monoclinic C$_{8}$H$_{8}$CuN$_{2}$O$_{6}$ [P2$_{1}$/c] by ML-r2SCAN+rVV10 → transverse acoustic velocity 2.3 km/s
monoclinic Rb$_{9}$CePu$_{2}$Ag$_{6}$Cl$_{27}$ [P2$_{1}$] by ML-r2SCAN+rVV10 shifted to the HSE06 gap → photon energy at which the direct absorption coefficient reaches 1 μm⁻¹ 1.2 eV
Ba(PF6)2 [P1] by ML-r2SCAN+rVV10 and r2SCAN → highest piezoelectric harvester figure of merit 0.5 GPa
Ta3Si2Ag3Ir6W6 [P42/mmc] by ML-r²SCAN → absorptive part ε$_{2}$ of the complex permittivity for 633 nm light 27